Estimated by a model fitted to DFT

With surrogate DFT-HSE06, we obtain for P on Si's site next to Pd on Si's site in diamond cubic Si (space group Fd-3m) (remark: shallow levels aren't counted) a transition level below conduction band (+1/0) of 0.59 eV.